Estimated by a model fitted to DFT

Crystal, Space group, System, Theory, Remark, Result
wurtzite GaN, -, extra F atom between lattice sites paired with substitutional W on the Ga site at nearest-neighbour distance, ML-predicted HSE06, -, defect-pair binding energy for W_Ga(+2) + F_i(-1) → W_Ga–F_i(+1) 1.34 eV
α-quartz SiO2, -, Cu on Si's site next to Li on Si's site, estimated HSE06, shallow levels aren't counted, thermodynamic 0/-1 level above the valence band 2.44 eV
silicon, -, Mn_i-Ni_i complex, ML-estimated HSE06, shallow levels aren't counted, E(+2/+1) − E_VBM 0.3 eV
wurtzite AlN, -, substitutional In on the Al sublattice next to Sc on the Al site, ML-HSE06, -, binding energy (positive if they attract) (Fermi level at mid-gap) -0.04 eV
ferroelectric orthorhombic HfO2, -, N_O-V_O pair, ML-estimated HSE06, -, "complex binding energy, N_O(+5) + v_O(+2) → N_O–v_O(+7) -0.8 eV"
α-Al2O3, -, beryllium in place of one aluminum atom paired with a nitrogen atom occupying an oxygen site, surrogate HSE06, shallow levels aren't counted, transition level above valence band (+1/0) 2.02 eV
ZrSiO4, I41/amd, N_O-Re_Zr pair, ML-HSE06, -, defect-pair binding energy for N_O(-1) + Re_Zr(+1) → N_O–Re_Zr(0) 1.09 eV
ZnO, P63mc, "As migration by the vacancy mechanism, wurtzite, on Zn's site, paired with a vacancy of Zn, charge -1", ML-estimated HSE06, -, migration barrier 1.68 eV
"Hf0.5Zr0.5O2 in hafnia's polar orthorhombic form, with Hf and Zr in alternate (001) planes", -, Li_Zr-Ti_Hf pair, ML-HSE06, -, binding energy when E_F lies at the host's own trapped hole's level 0.28 eV
MgO, Fm-3m, Sc on Mg's site next to interstitial Cl, ML-HSE06, shallow levels aren't counted, distance of the +1/0 level below the conduction band 2.83 eV
"hafnon, HfSiO4", -, Ta_Hf-V_O pair, estimated HSE06, -, binding energy for Ta_Hf(-1) + v_O(0) → Ta_Hf–v_O(-1) 1.1 eV
rutile GeO2, -, Ga_Ge-In_Ge pair, estimated HSE06, -, binding energy (positive if they attract) (between neutral defects) 0.59 eV
C, Fd-3m, "diffusing O interstitials in the -2 charge state, diamond-cubic", ML-estimated HSE06, -, long-range migration barrier 3.19 eV
BAs, F-43m, "Mn migration by the interstitial mechanism, zinc-blende, charge +2", surrogate r2SCAN, -, migration energy 1.87 eV
bulk 2H-WS2, -, Ag on the W site paired with substitutional Si on the W sublattice, ML-predicted HSE06, shallow levels aren't counted, ε(-2/-3) measured down from the conduction band edge 0.25 eV
SiC, -, "Ba_Si with a neighbouring V_Si in charge state -4, 4H", surrogate HSE06, -, rate-limiting migration barrier 3.9 eV
zinc-blende ZnTe, -, nearest-neighbor pair of Zn at a Te site and Hf replacing a Zn atom, ML-HSE06, -, binding energy (positive if they attract) (Hf_Zn(+1) + Zn_Te(+1) → Hf_Zn–Zn_Te(+2)) 0.33 eV
baddeleyite (ZrO2), -, Ga on Zr's site next to interstitial Mn, ML-estimated HSE06, shallow levels aren't counted, ε(+3/+2) referenced to the valence band edge 1.52 eV
zinc-blende AlAs, -, Be_Al substitution paired with a Ge atom occupying an Al site, ML-HSE06, -, neutral complex dissociation energy 2.45 eV
α-Ge, -, interstitial N beside a Fe atom at an interstitial site, ML-HSE06, -, complex binding energy with E_F at mid-gap 1.05 eV
β-Ga2O3, -, nearest-neighbor pair of interstitial nitrogen and the gallium vacancy, ML-estimated HSE06, -, binding energy (positive if they attract) (v_Ga(+1) + N_i(+1) → v_Ga–N_i(+2)) 3.47 eV
InGaZnO4, P2/m, "one Mg atom in place of a host Zn atom in the first coordination shell of Re at a site normally held by In, an ordered alloy", ML-HSE06, -, binding energy at E_F = the conduction band's bottom 0.02 eV
sinoite (Si2N2O), -, gallium atom occupying a silicon site paired with substitutional oxygen on the nitrogen sublattice, surrogate HSE06, -, charge-conserving binding energy for Ga_Si(-1) + O_N(-1) → Ga_Si–O_N(-2) -0.1 eV
2H-WSe2, -, one Zr atom in place of a host W atom paired with a single Ti atom replacing W at nearest-neighbour distance, ML-estimated HSE06, -, E_B (neutral) 0.18 eV
zinc-blende InP, -, complex of a V_In vacancy and interstitial oxygen, ML-predicted HSE06, shallow levels aren't counted, transition level above valence band (0/-1) 0.7 eV
rutile SnO2, -, nearest-neighbor pair of zinc at a tin site and tellurium substituting for oxygen, ML-HSE06, shallow levels aren't counted, position of the -1/-2 level above the VBM 2.29 eV
zinc blende GaSb, -, "vanadium diffusing interstitially, net charge 0", ML-r²SCAN, -, migration barrier 0.9 eV
zinc-blende ZnS, -, Sb interstitial carrying total charge -1, ML-estimated r2SCAN, -, energy barrier for diffusion (excluding formation) 0.84 eV
Si3N4, P63/m, "migration of interstitial Bi, β-phase, charge +1", surrogate HSE06, -, migration enthalpy 0.2 eV
bulk 2H-MoS2, -, Al_Mo-C_S pair, ML-predicted HSE06, -, fixed-charge binding energy (q = -3) -0.17 eV
bixbyite In2O3, Ia-3, "nearest-neighbor pair of an extra, interstitial F atom and Ta in place of one In atom", ML-estimated HSE06, -, binding energy (attraction positive) for Ta_In(+2) + F_i(-1) → Ta_In–F_i(+1) 0.99 eV
rhombohedral LaAlO3, R-3c, Fe_i defect with substitutional Ti on the Al site as its nearest neighbour, ML-estimated HSE06, shallow levels aren't counted, ε(+3/+2) − E_V 2.04 eV